Surrogate-model predictions

estimated r2SCAN+rVV10 gives the Gd2BiO2 (001)/ScNi2 (110) interface a work of separation of 2.71 J/m².
estimated r2SCAN+rVV10 predicts that the gallium (100)/aluminum antimonide (111)B interface (remark: this method failed a lab check: work of separation) has a work of separation of 1.1 J/m².
estimated r2SCAN+rVV10 gives the yttrium oxyfluoride (0001)/sodium oxide (111) interface a work of separation of 0.8 J/m².
estimated r2SCAN+rVV10 gives the BaNbO3 (100)/LiTa3O8 (110) interface (remark: this method failed a lab check: work of separation) a work of separation of 1.21 J/m².
estimated r2SCAN+rVV10 gives I4/mcm TiSb2(112) on P42/mnm MoO2(101) a work of separation of 2.11 J/m².
estimated r2SCAN+rVV10 gives the cadmium metaarsenate (10-12)/barium telluride (100) interface a work of separation of 1.19 J/m².
estimated r2SCAN+rVV10 predicts that the HoTl (100)/barium oxide (100) interface (remark: this method failed a lab check: work of separation) has a work of separation of 1.79 J/m².
estimated r2SCAN+rVV10 gives the MgAg (100)/zirconium silicate (110) interface (remark: this method failed a lab check: work of separation) a work of separation of 1.1 J/m².
estimated r2SCAN+rVV10 gives the tin telluride (111)/boron phosphide (110) interface a work of separation of 0.86 J/m².
estimated r2SCAN+rVV10 predicts that the iron monostannide (0001)/tantalum (110) interface has a work of separation of 4.47 J/m².
estimated r2SCAN+rVV10 predicts that a rhenium (0001) coating on tungsten disilicide (110) (remark: this method has passed no lab check, and failed one on pairs that react) has a work of separation of 4.78 J/m².
estimated r2SCAN+rVV10 predicts that Fm-3m Th(111) on Fm-3m Rh(111) has a work of separation of 5.08 J/m².
estimated r2SCAN+rVV10 predicts that the YCo5 (11-21)/niobium diboride (10-11) interface has a work of separation of 3.89 J/m².
estimated r2SCAN+rVV10 predicts that P63/mmc Pm(0001) on Pnma PdSi(111) has a work of separation of 3.3 J/m².
estimated r2SCAN+rVV10 predicts that Pm-3m YMg(100) on P4/nmm ThOS(001) (remark: this method failed a lab check: work of separation) has a work of separation of 1.71 J/m².
estimated r2SCAN+rVV10 gives the tantalum diboride (10-11)/cadmium tin phosphide (101) interface (remark: this method failed a lab check: work of separation) a work of separation of 1.24 J/m².
estimated r2SCAN+rVV10 predicts that the ZrW2 (110)/La2TiO5 (001) interface (remark: this method failed a lab check: work of separation) has a work of separation of 2.35 J/m².
estimated r2SCAN+rVV10 gives Fm-3m GdSb(100) on P63/mmc WS2(0001) (remark: this method failed a lab check: work of separation) a work of separation of 0.88 J/m².
estimated r2SCAN+rVV10 predicts that the Sb2Te (0001)/barium bromide (001) interface (remark: this method failed a lab check: work of separation) has a work of separation of 0.24 J/m².
estimated r2SCAN+rVV10 predicts that the thorium (111)/zirconium monogermanide (010) interface has a work of separation of 2.61 J/m².
estimated r2SCAN+rVV10 gives a strontium (001) coating on La-terminated lanthanum oxyorthosilicate (010) (remark: this method failed a lab check: a work of adhesion's change between two substrates) a work of separation of 0.74 J/m².
estimated r2SCAN+rVV10 predicts that Pm-3m YPt3(110) on Pnma CsPbBr3(010) (remark: this method failed a lab check: work of separation) has a work of separation of 1.45 J/m².
estimated r2SCAN+rVV10 predicts that Pm-3m YMg(100) on Fd-3m Si(100) (remark: this method failed a lab check: work of separation) has a work of separation of 4.42 J/m².
estimated r2SCAN+rVV10 gives the Co2AlSi2 (01-11)/PtIn2 (110) interface a work of separation of 2.06 J/m².